Estimates, from a fitted model

Columns: ML-estimated linear expansion coefficient [ppm/K]; ML-estimated formation enthalpy per atom [eV/atom]
TmCO₃F = 10.2 -2.95
Y₀.₀₄Zr₀.₉₆O₁.₉₆₂ = 8.3 -3.81
V₂Ni₄O₉ = 9.8 -1.82
ErNiP = 11.6 -1.25
orthorhombic Ho₀.₈Sc₀.₂Te₃ (space group Cmcm, orthorhombic) = 15.1 -0.96
Pr₀.₁Lu₀.₉BO₃ = 5.3 -3.38
tetragonal Ba₂InGe₂ (space group P4/mbm, tetragonal) = 16.8 -0.59
NbCu₃Se₈ = 13.5 -0.40
Ta6BeZn3S19 = 10.1 -1.01
Hf₂LiO = 9.7 -1.53
Gd6Bi3S6BrO7 = 13.4 -2.41
TiFeIn = 13.3 -0.23
SnCl4 = 28.6 -1.07
orthorhombic SrTiSn₂O₇ (space group Cmcm, orthorhombic) = 8.0 -2.58
Zr₀.₄₅Ta₀.₅₅Co₂ = 9.2 -0.30
SrIn₄O₇ = 10.2 -2.13